Q: What does an ML model of a dielectric-dependent hybrid + spin-orbit coupling give for the PbZr₀.₇₅Hf₀.₂₅O₃/AgTaO₃ interface (substrate: Y₀.₅Bi₀.₅ScO₃(001)) (remark: this method failed a lab check)?
A: The conduction band lineup (second layer measured from the first layer) is -0.18 eV.